1. CsBiGeS4 [P21/c], (101) surface, from the bulk band edges: ML-r2SCAN+rVV10 ionization potential (IP) 5.37 eV
2. SrLaCrO₄ (110) surface [#107], from the bulk band edges: ML-r2SCAN+U ionization potential (IP) 4.88 eV
3. calcium orthovanadate (Ca₃V₂O₈) [#15], (010) surface plane, from the bulk band edges: ML-DFT (r2SCAN) ionization potential (IP) 7.08 eV
4. Zn₂AsN₃ (001) surface [#10], from the bulk band edges: ML-hybrid DFT (HSE06) ionization potential (IP) 6.30 eV